Estimates for ideal, clean interfaces

Within estimated r²SCAN+rVV10, Fm-3m La(110)/Ia-3 Lu2O3(110) (remark: this method failed a lab check: work of separation) is found to have a work per unit area to separate the interface into two free surfaces of 2 J/m². Within estimated r²SCAN+rVV10, R-3m Ca2AsI(0001)/Pbcm TlF(100) is found to have a work per unit area to separate the interface into two free surfaces of 0.17 J/m². Within estimated r²SCAN+rVV10, I41/amd ThCl4(101) on C2/m MgMoO4(110) is found to have a work per unit area to separate the interface into two free surfaces of 0.38 J/m². P-6m2 MoC(10-10)/P2_1/c ZrO2(110) was studied in estimated r²SCAN+rVV10 (remark: this method failed a lab check: work of separation), where its work per unit area to separate the interface into two free surfaces equals 1.27 J/m². Within estimated r²SCAN+rVV10, P4_2/mnm CoGa3(111)/P6/mmm YCo5(0001) is found to have a work per unit area to separate the interface into two free surfaces of 3.68 J/m². the Ca(111)/LaGaO3(010) interface was studied in estimated r²SCAN+rVV10 (remark: this method failed a lab check: a work of adhesion's change between two substrates), where its reversible work per unit area to separate the interface into two free surfaces equals 3.34 J/m². Within estimated r²SCAN+rVV10, P6/mmm La10Si8O3(10-10)/Fm-3m Rb2S(111) (remark: this method failed a lab check: work of separation) is found to have a work per unit area to separate the interface into two free surfaces of 0.53 J/m². Cmcm TaB(111)/Fm-3m LiF(100) was studied in estimated r²SCAN+rVV10 (remark: this method failed a lab check: work of separation), where its work per unit area to separate the interface into two free surfaces equals 0.71 J/m². P6_3/mmc Ta2GaC(0001)/C2/m As2Te3(100) was studied in estimated r²SCAN+rVV10 (remark: this method failed a lab check: work of separation), where its work per unit area to separate the interface into two free surfaces equals 3.1 J/m². Within estimated r²SCAN+rVV10, Fm-3m ErSb(100)/Fm-3m Cu(110) is found to have a work per unit area to separate the interface into two free surfaces of 1.94 J/m². Within estimated r²SCAN+rVV10, Pm-3m PaIr3(110) on P4132 Mo3Al2C(100) is found to have a work per unit area to separate the interface into two free surfaces of 4.7 J/m². Within estimated r²SCAN+rVV10, Pm-3m TbHg(100)/Fm-3m Rh(100) is found to have a work per unit area to separate the interface into two free surfaces of 4.51 J/m². Fm-3m Th(111)/Pnma Sr2Si(100) was studied in estimated r²SCAN+rVV10 (remark: this method failed a lab check: work of separation), where its work per unit area to separate the interface into two free surfaces equals 1.02 J/m². Within estimated r²SCAN+rVV10, P4/mmm PdHg(101)/Pnma NiSi(111) is found to have a work per unit area to separate the interface into two free surfaces of 2.53 J/m². Fm-3m PrH2(110)/Pnma NdRhO3(100) was studied in estimated r²SCAN+rVV10 (remark: this method failed a lab check: work of separation), where its work per unit area to separate the interface into two free surfaces equals 3.19 J/m². Fm-3m Ni(110)/P2/c InTaO4(110) was studied in estimated r²SCAN+rVV10 (remark: this method failed a lab check: work of separation), where its work per unit area to separate the interface into two free surfaces equals 1.57 J/m².